Note: every value here is a machine-learned estimate of the named method's result; none was calculated or measured. Some random noise has been added.

What does surrogate HSE06 give for the pair stabilization energy (energy saved by combining two neutral defects into a neutral complex) of a vacancy on the Ce sublattice and Cd occupying one Ce site in adjacent positions in the fluorite CeO2 lattice? -0.5 eV.
The table lists the surrogate HSE06 binding energy for the Fe_Ge substitutional defect directly beside the Y-on-Ge substitution in SiGe, ordered as zinc blende (the real alloy is random) (remark: all defects neutral) as 1.48 eV.
Turning to an overlayer of NiAl(110) on molybdenum disilicide-type MoSi2(001) with 6.5e14 B atoms per square centimetre at the buried interface (remark: not checked against measurements), the surrogate r2SCAN relaxed separation work (lower of the values for leaving the impurity on the film or on the substrate) amounts to about 2.5 J/m².
When Al occupying one Si site at the boundary between Si(001) and a film of Ni3Ge (remark: an idealized interface) is treated with surrogate r2SCAN, the segregation energy per atom (most stable interface position minus a position inside the semiconductor) is -1.61 eV.
Surrogate r2SCAN predicts the interface segregation energy (referenced to the dopant inside the semiconductor, negative if the best interface site attracts it) for the H interstitial at the interface between TiB2 (AlB2 type) and Si(111) (remark: an idealized interface) to be -0.93 eV.
The interfacial work of separation obtained with surrogate r2SCAN+rVV10 for an overlayer of Nb(110) on Zr-ended CaZrO3(010) (orthorhombic perovskite structure) with 10.1 F atoms per square nanometre at the buried interface (remark: this method failed a lab check: a work of adhesion's change between two substrates) is 1.09 J/m².
When the first-neighbour pair formed by As on the W sublattice and the B adatom in monolayer WS2 is treated with surrogate HSE06, the binding energy (neutral pair relative to its separate neutral parts, positive if bound) is about 4.3 eV.
The surrogate HSE06 number for the stepwise interstitial binding energy of an interstitial B atom trapped by a single Mg2V defect in silicon (remark: all defects neutral) is 3.4 eV.
For a system consisting of germanium containing one Pt atom in an interstitial position and the S_Ge substitutional defect as nearest neighbours, the surrogate HSE06 pair binding energy (neutral charge states, negative if unbound) is 1.22 eV.
